Estimates for ideal, clean interfaces

cubic YPt₃(100) deposited on stannite Cu₂CdSnTe₄(001) by estimated r²SCAN+rVV10 (remark: this method failed a lab check: work of separation) -> work of separation W_sep 2.12 J/m²
tetragonal Zr₃Si(110) deposited on cubic Co₂MnSi(110) by estimated r²SCAN+rVV10 -> work of separation W_sep 3.76 J/m²
In₂O₃(11−20) (corundum type) covered by Li(110) by estimated r²SCAN+rVV10 (remark: this method failed a lab check: a work of adhesion's change between two substrates) -> work of separation W_sep 2.88 J/m²
Cmc21 Si2N2O(110) on P21 HfZrO4(001) [ferroelectric hafnia (100)] by estimated r²SCAN+rVV10 -> work of separation W_sep 2.71 J/m²